Estimated by a model fitted to DFT

wurtzite zinc oxide, pair made of a lutetium dopant on a zinc site and a copper dopant on a zinc site (LuZn–CuZn); ML-predicted HSE06; pairing energy (Fermi level at the conduction band minimum, energy cost of separating the pair) 0.4 eV
zinc blende silicon carbide, pair made of a carbon vacancy defect and a phosphorus dopant on a silicon site (VC–PSi); estimated HSE06; pairing energy (neutral defects, energy cost of separating the pair) 1.38 eV
α-quartz SiO2 (P3221), C on O's site next to interstitial O; ML-HSE06 (remark: shallow levels aren't counted); transition level (2-/4-) above E_v 7.21 eV
C (Fd-3m), Ca on C's site next to interstitial O; surrogate HSE06; pairing energy (neutral defects, energy cost of separating the pair) 3.77 eV
rutile germanium dioxide (P4_2/mnm, no. 136), pair made of a scandium dopant on a germanium site and a carbon dopant on a germanium site (ScGe–CGe); surrogate HSE06; pairing energy ((C(Ge)–Sc(Ge))[+] from C(Ge)[+] + Sc(Ge)[0], energy cost of separating the pair) 1.16 eV
β-silicon nitride (P6_3/m, no. 176), pair made of an iron dopant on a silicon site and an aluminum dopant on a silicon site (FeSi–AlSi); ML-predicted HSE06; pairing energy ((Al(Si)–Fe(Si))[-] from Al(Si)[-] + Fe(Si)[0], energy cost of separating the pair) 0.18 eV
alpha-Al2O3 (R-3c), Mg on Al's site next to S on O's site; ML-estimated HSE06 (remark: shallow levels aren't counted); transition level (3+/+) above E_v 1.19 eV
wurtzite gallium nitride (P6_3mc, no. 186), pair made of a nickel dopant on a gallium site and a germanium dopant on a gallium site (NiGa–GeGa); ML-estimated HSE06; pairing energy (neutral defects, energy cost of separating the pair) 2.7 eV
cubic gallium antimonide (F-43m, no. 216), Cu(i) migration, zinc-blende, neutral charge state; ML-predicted HSE06; migration barrier 0.26 eV
2H-aluminum nitride, pair made of the beryllium interstitial and an aluminum vacancy defect (Be(i)–Vac(Al)); ML-HSE06; pairing energy (Fermi level at the valence band maximum, energy cost of separating the pair) 1.13 eV
rock salt magnesium oxide, pair made of an oxygen vacancy defect and a zirconium dopant on a magnesium site (VO–ZrMg); ML-predicted HSE06; pairing energy (neutral defects, energy cost of separating the pair) 0.9 eV
monoclinic HZO (Pc, no. 7), pair made of the carbon interstitial and a tantalum dopant on a hafnium site (C(i)–Ta(Hf)), ordered alloy structure; ML-HSE06 (remark: shallow levels aren't counted); transition level (5+/+) above E_v 2.91 eV
cubic silicon (Fd-3m, no. 227), vacancy-assisted diffusion of substitutional palladium on silicon sites, diamond-cubic, 1- charge state; ML-estimated r2SCAN; migration barrier 1.22 eV
beta-gallium oxide (C2/m, no. 12), pair made of the cobalt interstitial and a carbon dopant on an oxygen site (Co(i)–C(O)); estimated HSE06 (remark: shallow levels aren't counted); donor level (+/0) above E_v 3.03 eV
monoclinic hafnium oxide (P2_1/c, no. 14), pair made of a magnesium dopant on a hafnium site and a silver dopant on a hafnium site (MgHf–AgHf); ML-predicted HSE06 (remark: shallow levels aren't counted); double acceptor level (-/2-) below E_c 4.04 eV
A-lanthanum oxide, pair made of a lanthanum vacancy defect and a beryllium dopant on a lanthanum site (VLa–BeLa); ML-estimated HSE06; pairing energy ((Be(La)–Vac(La))[4-] from Be(La)[-] + Vac(La)[3-], energy cost of separating the pair) -0.06 eV